We used a machine-learned model to estimate what the named method would give for every value below; these are not calculations or measurements. Some random noise has been added.

What does estimated r2SCAN give for the dopant segregation energy (positive if the dopant prefers the semiconductor interior to every interface site) of a substitutional Ga atom at the boundary between SiGe(110) and a film of AuCu (relaxed from COD 9004223) (remark: an idealized interface)? about -1.1 eV.
With estimated r2SCAN, the interfacial segregation energy (energy at the preferred interface site, taking the semiconductor interior as zero) for the Au/Ge(110) heterointerface hosting the As_Ge substitutional defect (remark: an idealized interface) is -1.1 eV.
The value we adopt for the estimated r2SCAN segregation energy (dopant energy at the best interface site minus that inside the semiconductor) of an interstitial Zn atom at the interface between ScNi2Ga and Si(001) (remark: an idealized interface) is -1.9 eV.
Evaluating the interfacial segregation energy for substitutional Sb on the Ge site at the boundary between Ge(110) and a film of HfGe (remark: an idealized interface) with estimated r2SCAN gives -1.2 eV.
For reference, the estimated r2SCAN minimum segregation energy (interface minus semiconductor interior, at the most favourable site) for F at an interstitial site at the interface of amorphous Ga2O3 on Si(001) (remark: an idealized interface; a learned potential made the glass) is -2.5 eV.
